{"compound": "amorphous In66Hf17Si12Bi5 oxide", "method": "ML-r2SCAN meta-GGA", "remark": "a learned potential made the glass", "static dielectric constant": 15.9}
{"compound": "melt-quenched amorphous Al0.69Hf0.22La0.09O1.61", "method": "ML-r2SCAN meta-GGA", "remark": "a learned potential made the glass", "static dielectric constant": 12.5}
{"compound": "melt-quenched amorphous S29Si5Te66", "method": "ML-r2SCAN meta-GGA", "remark": "a learned potential made the glass", "static dielectric constant": 27.4}
{"compound": "melt-quenched amorphous Al0.42Si0.37Zr0.12B0.09O1.745", "method": "ML-r2SCAN meta-GGA", "remark": "a learned potential made the glass", "static dielectric constant": 6.88}
{"compound": "melt-quenched amorphous Si0.75Mg0.14Al0.11O1.805", "method": "ML-r2SCAN meta-GGA", "remark": "a learned potential made the glass", "static dielectric constant": 4.85}
{"compound": "amorphous Al42As23Ge23H12 oxide", "method": "ML-r2SCAN meta-GGA", "remark": "a learned potential made the glass", "static dielectric constant": 7.6}
{"compound": "melt-quenched amorphous SiAlHfOxNy (Si:Al:Hf = 39:33:28, O:N = 78:22)", "method": "ML-r2SCAN meta-GGA", "remark": "a learned potential made the glass", "static dielectric constant": 10.2}
{"compound": "melt-quenched amorphous Nb0.64Ge0.36O2.32", "method": "ML-r2SCAN meta-GGA", "remark": "a learned potential made the glass", "static dielectric constant": 14.0}